Every entry in this file is a machine-learned estimate of what the listed functional would return, not a calculated or measured result. Some random noise has been added.

The ML-HSE06 prediction for the association energy for neutral pair from neutral constituents (energy cost of separating the pair) of a nearest-neighbor Ag_i–As_O pair in rutile GeO2 is 3.1 eV.
For a vacancy whose nearest neighbours include two S and one P in diamond cubic Si (Fd-3m), the ML-HSE06 overall cluster binding energy (all species neutral, positive when more stable than the fully separated parts) is about 7.3 eV.
We report the ML-HSE06 E_bind for neutral pair from neutral constituents (> 0 is attractive) for a cadmium–hydrogen defect pair (Cd_Si–H_N) in beta-silicon nitride as 3.7 eV.
Based on ML-r²SCAN, the segregation energy per atom (most stable interface position minus a position inside the semiconductor) for one Mn atom in an interstitial position at the boundary between germanium(001) and a film of erbium monosilicide (remark: an idealized interface) is estimated at -2.46 eV.
Evaluating the attachment energy (one extra neutral interstitial joining a neutral cluster, positive if bound) for the Cr_i defect added to a monovacancy with two S substituted in its first shell in diamond cubic Si with ML-HSE06 gives about 1.7 eV.
[ML-r²SCAN+rVV10] The interfacial work of separation for lanthanum(111) deposited over 1.44 ML of S on Al-terminated titanium aluminum carbide 312 (0001) (remark: this method has passed no lab check, and failed one on pairs that react) is about 0.3 J m-2.
With ML-HSE06, the binding energy Eb (neutral defects, isolated defects minus complex) for a defect pair of the Pt interstitial and F on the Si site in zinc blende SiGe (an ordered alloy) is 2.8 eV.
Checked the ML-r²SCAN+rVV10 work of separation (relaxed, with the impurity staying on whichever surface gives the lower energy) for an interface holding 12.3 H atoms per square nanometre between silver(111) and Ti-terminated pentatitanium trisilicide (10-11) (remark: this method has passed no lab check, and failed one on pairs that react) and got 1.4 J m-2.
